Machine-learning estimates, not calculations

At the estimated r2SCAN+rVV10 level, the V$_{3}$Sn(100)/YbPd(110) interface shows an interface separation energy of 2.58 J m-2. According to estimated r2SCAN+rVV10, Fm-3m Pt(100) on F-43m GaAs(111)B (remark: this method failed a lab check: work of separation) has an interface separation energy of 3.12 J m-2. According to estimated r2SCAN+rVV10, the Pd(111)/Ca$_{2}$Si(001) interface (remark: this method failed a lab check: work of separation) has an interface separation energy of 3.07 J m-2. According to estimated r2SCAN+rVV10, the Pb$_{3}$O$_{4}$(110)/rhombohedral InSe(0001) interface has an interface separation energy of 0.27 J m-2. According to estimated r2SCAN+rVV10, the Mo$_{2}$GaC(0001)/YB$_{12}$(111) interface has an interface separation energy of 7.31 J m-2. According to estimated r2SCAN+rVV10, the Co$_{3}$O$_{4}$(110)/SiGe(110) interface has an interface separation energy of 2.74 J m-2. According to estimated r2SCAN+rVV10, the LaSb(100)/VNi$_{3}$(001) interface has an interface separation energy of 2.37 J m-2. At the estimated r2SCAN+rVV10 level, the Y$_{2}$C$_{3}$(100)/Cu$_{3}$Au(100) interface shows an interface separation energy of 2.43 J m-2. According to estimated r2SCAN+rVV10, the TaTe$_{4}$(100)/trigonal La$_{2}$O$_{3}$(0001) interface (remark: this method failed a lab check: work of separation) has an interface separation energy of 0.46 J m-2. According to estimated r2SCAN+rVV10, the TiSi$_{2}$(010) (Fddd)/cubic CuI(110) interface (remark: this method failed a lab check: work of separation) has an interface separation energy of 1.12 J m-2. According to estimated r2SCAN+rVV10, Imma NiFe2O4(100) [spinel (110)] on P21/c Ba3As14(010) has an interface separation energy of 1.03 J m-2. At the estimated r2SCAN+rVV10 level, an orthorhombic MgB4 (100)/rhombohedral RbLaS2 (0001) stack shows an interface separation energy of 0.43 J m-2. At the estimated r2SCAN+rVV10 level, the Cu$_{3}$Au(111)/RuO$_{2}$(101) interface shows an interface separation energy of 1.81 J m-2. According to estimated r2SCAN+rVV10, the Mn$_{3}$Ga(001)/Pd$_{3}$Te$_{2}$(010) interface has an interface separation energy of 3.13 J m-2. At the estimated r2SCAN+rVV10 level, Zn(0001) in contact with NbO(110) (niobium monoxide structure) (remark: this method has passed no lab check, and failed one on pairs that react) shows a work of interfacial separation per unit area of 2.25 J m-2. At the estimated r2SCAN+rVV10 level, I4/mmm Ca4Bi2O(001) on Cmc21 K2S3(010) shows an interface separation energy of 0.5 J m-2. According to estimated r2SCAN+rVV10, the Nb$_{2}$GaC(0001)/TiW(100) [bcc (100)] interface has an interface separation energy of 4.24 J m-2. At the estimated r2SCAN+rVV10 level, the CaMg$_{2}$Bi$_{2}$(0001)/NaBr(110) interface shows an interface separation energy of 0.42 J m-2. According to estimated r2SCAN+rVV10, the WTe$_{2}$(001)/Cu$_{3}$Sn(100) interface has an interface separation energy of 0.57 J m-2. According to estimated r2SCAN+rVV10, Fm-3m KCl(110) on P2/c InTaO4(110) has an interface separation energy of 0.55 J m-2. At the estimated r2SCAN+rVV10 level, the Sr(10-10)/Fe$_{2}$B(101) interface shows an interface separation energy of 2.05 J m-2. At the estimated r2SCAN+rVV10 level, the Nd(0001)/BaS(100) interface (remark: this method failed a lab check: work of separation) shows an interface separation energy of 0.81 J m-2. According to estimated r2SCAN+rVV10, the TaS$_{3}$(10-2)/NaYS$_{2}$(0001) interface (remark: this method failed a lab check: work of separation) has an interface separation energy of 0.31 J m-2. According to estimated r2SCAN+rVV10, the Pd$_{3}$Sn(110)/Ta(110) interface has an interface separation energy of 4.37 J m-2. At the estimated r2SCAN+rVV10 level, Fm-3m NdTe(100) on Pm-3m Cu3Au(111) shows an interface separation energy of 1.52 J m-2. According to estimated r2SCAN+rVV10, the Ti$_{5}$Al$_{2}$C$_{3}$(0001)/Ti$_{2}$AlN(0001) interface has an interface separation energy of 4.93 J m-2. At the estimated r2SCAN+rVV10 level, Fm-3m TiC(100) on Fm-3m Co(111) shows an interface separation energy of 3.33 J m-2. At the estimated r2SCAN+rVV10 level, the ZrRh$_{3}$(111)/SrSb$_{2}$O$_{6}$(11-20) interface (remark: this method failed a lab check: work of separation) shows an interface separation energy of 2.94 J m-2. At the estimated r2SCAN+rVV10 level, the AlTi$_{4}$N$_{3}$(0001)/AlSb(111)B interface (remark: this method failed a lab check: work of separation) shows an interface separation energy of 3.38 J m-2. At the estimated r2SCAN+rVV10 level, the YRh$_{2}$(100)/Sr$_{4}$P$_{2}$O(001) interface (remark: this method failed a lab check: work of separation) shows an interface separation energy of 1.84 J m-2. According to estimated r2SCAN+rVV10, Pm-3m YAg(100) on P42/mnm ZnF2(100) (remark: this method failed a lab check: work of separation) has an interface separation energy of 3.09 J m-2. At the estimated r2SCAN+rVV10 level, the TiTc(110)/KLaTe$_{2}$(01-12) interface (remark: this method failed a lab check: work of separation) shows an interface separation energy of 1.29 J m-2.